Neural-network predictions for known or invented materials:

When ErNiLa₃ in Cmmm is calculated with ML-r2SCAN, the colour CIELAB (L*) is 82.
When Ca4Ga2N in Fddd is calculated with ML-r2SCAN, the colour CIELAB (L*) is 73.
When Ta₃Sr in Cm is calculated with ML-r2SCAN, the colour CIELAB (L*) is 76.
When Al₂Co₂Ag₂BiIr in Pnma is calculated with ML-r2SCAN, the colour CIELAB (L*) is 79.
We ran ML-r2SCAN on Ti₃Co₂Ga₃ in P6̄2m and found that its colour CIELAB (L*) is 79.
We ran ML-r2SCAN on Pt₆Zn₅Al in Immm and found that its colour CIELAB (L*) is 78.
We ran ML-r2SCAN on BaIn₈Sn₂ in C2/m and found that its colour CIELAB (L*) is 90.
We ran ML-r²SCAN+rVV10 on La8GeAs3Te3 in R-3m and found that its colour CIELAB (L*) is 60.
We ran ML-r2SCAN on ScMgPdAu in F4̄3m and found that its colour CIELAB (L*) is 76.
When V₃WN₄ in P6̄m2 is calculated with ML-r2SCAN, the colour CIELAB (L*) is 75.
We ran ML-r2SCAN on CaLi in Pm3̄m and found that its colour CIELAB (L*) is 94.
When Zr₂CoNi in P1̄ is calculated with ML-r2SCAN, the colour CIELAB (L*) is 80.